Machine-learning estimates, not calculations

estimated r2SCAN+rVV10 predicts that orthorhombic PtSi(101) deposited on cubic InSb(110) (remark: this method failed a lab check: work of separation) has an interfacial work of separation of 1.52 J m⁻². estimated r2SCAN+rVV10 gives monoclinic In$_6$S$_7$(100) deposited on rhombohedral Ca$_2$AsI(0001) an interfacial work of separation of 0.26 J m⁻². estimated r2SCAN+rVV10 predicts that P63/mmc Ti3SiC2(0001) on R-3m RbLuS2(0001) (remark: this method failed a lab check: work of separation) has an interfacial work of separation of 0.56 J m⁻². estimated r2SCAN+rVV10 predicts that orthorhombic SrSnO$_3$(101) deposited on cubic SrO(100) has an interfacial work of separation of 1.21 J m⁻². estimated r2SCAN+rVV10 predicts that Pnma Ni2Ge(100) on P63/mmc Hf(10-11) has an interfacial work of separation of 3.91 J m⁻². estimated r2SCAN+rVV10 predicts that trigonal Ac$_2$O$_3$(0001) deposited on rhombohedral Ca$_2$Pt$_3$O$_8$(0001) has an interfacial work of separation of 1.72 J m⁻². estimated r2SCAN+rVV10 gives cubic PdGa(100) deposited on orthorhombic V$_2$C(110) an interfacial work of separation of 3.82 J m⁻². estimated r2SCAN+rVV10 predicts that hexagonal YSF(0001) deposited on SnSe(100) (Pnma) has an interfacial work of separation of 0.38 J m⁻². estimated r2SCAN+rVV10 gives P42/ncm AuBr(001) on I4/mmm Ca4Bi2O(001) an interfacial work of separation of 0.35 J m⁻². estimated r2SCAN+rVV10 gives monoclinic CuAl(10$\bar{1}$) deposited on hexagonal YCo$_5$(0001) an interfacial work of separation of 3.87 J m⁻². estimated r2SCAN+rVV10 gives orthorhombic Co$_2$Si(100) deposited on hexagonal InGaO$_3$(0001) (remark: this method failed a lab check: work of separation) an interfacial work of separation of 1.61 J m⁻². estimated r2SCAN+rVV10 predicts that hexagonal Ru(0001) deposited on tetragonal TeO$_2$(101) (remark: this method failed a lab check: work of separation) has an interfacial work of separation of 1.41 J m⁻².